Rough figures, taken from calculations and perturbed at random

Within approximate hybrid DFT (HSE06), titanium substituting for hafnium adjacent to carbon substituting for oxygen (Ti_{Hf}–C_{O}) in ferroelectric orthorhombic HfO2 (remark: the host may rearrange around C_O–Ti_Hf(+6); C_O–Ti_Hf(+6) may not be converged; the host may rearrange around C_O(+6); C_O(+6) may not be converged; the host may rearrange around Ti_Hf(+2)) is found to have an Eb for Fermi level at the host's own trapped hole's level (energy cost of separating the pair) of 0.34 eV.